Estimates from a network trained on simulations for real and hypothetical materials (not first-principles results)

- non-crystalline Zr13.6Ga13.3Hf4.5Ta3.5O65: ML-r²SCAN (remark: a learned potential made the glass) zero-frequency dielectric constant 17.8
- ScFe3Ni14Pt10 [#55]: ML-HSE06 predicted band gap 0.00 eV
- Cmcm AgCuS(010) on P42/m PdS(001): ML-r²SCAN+rVV10 with HSE06 band edges valence band offset E_v(AgCuS) − E_v(PdS) 0.48 eV
- Rb3Cr(OH)6 [#167]: ML-r²SCAN+U predicted band gap 3.26 eV